# Learned estimates of DFT results for possibly hypothetical materials (not first-principles results)

Calculations on MnYCuTeSe$_2$ [Cmcm] with ML-r²SCAN+rVV10 yield a predicted rate of change of the minimum vertical gap with the natural logarithm of volume of 0.20 eV.

With ML-r²SCAN + SOC, we obtain for C$_{14}$H$_{13}$N$_5$B$_2$S [P-1] a spin-splitting energy ΔE (VB) of 0.00 meV.